Neural-network predictions for materials that may not exist (not calculations).

We ran an ML model of the study of adsorption in HSE06+D4 (starting from r2SCAN's structures) on a (11-20)-oriented Zr3VCo8 surface (R3m) and found that its adsorption energy of N by HSE06+D4 is -2.23 eV.
We ran ML-r2SCAN on La2IrPt3Si4 (P-4m2) and found that its bulk modulus is 159 GPa.
We ran ML-HSE06 with spin–orbit coupling on Ge/Fe0.9375Sn0.0625 on Si(001) (remark: this method failed a lab check) and found that its hole barrier from the first layer into the second is 0.87 eV.
We ran ML-RPBE on a (001)-oriented Ca2Ni2Si surface (Immm) and found that its adsorption energy of H by RPBE is -0.32 eV.